ML-DFT (r2SCAN) gives glassy Zr66Y17Ca17 (remark: a learned potential made the glass; the modulus is about 15% above a fully relaxed glass's) a Young's modulus of 43.6 GPa.
ML-r2SCAN+rVV10 predicts that 69.3WO3–30.7Ta2O5 glass (mol%) (remark: a learned potential made the glass) has a Young's modulus of 54 GPa.
ML-r2SCAN+rVV10 gives amorphous In70Al16Y7Sr7 oxynitride with 9% N (remark: a learned potential made the glass) a Young's modulus of 104 GPa.
ML-r2SCAN+rVV10 gives amorphous As5Te80S15 (remark: a learned potential made the glass) a Young's modulus of 18.5 GPa.
ML-DFT (r2SCAN) predicts that glassy Fe94Zr3P3 (remark: a learned potential made the glass; the modulus is about 15% above a fully relaxed glass's) has a Young's modulus of 143 GPa.
ML-r2SCAN+rVV10 gives amorphous Ge18Ga32Te50 (remark: a learned potential made the glass) a Young's modulus of 34.8 GPa.
ML-r2SCAN+rVV10 predicts that 75.4In2O3–19.3SnO2–5.3SiO2 glass (mol%) (remark: a learned potential made the glass) has a Young's modulus of 109 GPa.
ML-r2SCAN+rVV10 predicts that 72.6SiO2–19.7B2O3–7.6Lu2O3 glass (mol%) (remark: a learned potential made the glass) has a Young's modulus of 55 GPa.
ML-r2SCAN+rVV10 predicts that Si0.68Al0.32O1.431N0.273 glass (remark: a learned potential made the glass) has a Young's modulus of 108 GPa.
ML-r2SCAN+rVV10 gives Sc0.56Hf0.38Ca0.06O1.126N0.356 glass (remark: a learned potential made the glass) a Young's modulus of 142 GPa.
ML-DFT (r2SCAN) gives P53B39Ta8 glass (remark: a learned potential made the glass; the modulus is about 15% above a fully relaxed glass's) a Young's modulus of 122 GPa.
ML-r2SCAN+rVV10 gives amorphous Zn50Ni27Sn13Si10 oxide (remark: a learned potential made the glass) a Young's modulus of 100 GPa.
ML-DFT (r2SCAN) gives glassy Ni72Si28 (remark: a learned potential made the glass; the modulus is about 15% above a fully relaxed glass's) a Young's modulus of 132 GPa.
ML-DFT (r2SCAN) gives glassy Fe56Co19B15Zr10 (remark: a learned potential made the glass; the modulus is about 15% above a fully relaxed glass's) a Young's modulus of 150 GPa.
ML-r2SCAN+rVV10 gives Si0.72La0.28O1.153N0.471 glass (remark: a learned potential made the glass) a Young's modulus of 99 GPa.
ML-r2SCAN+rVV10 predicts that 31.5In2O3–60.1GeO2–8.4Ga2O3 glass (mol%) (remark: a learned potential made the glass) has a Young's modulus of 93 GPa.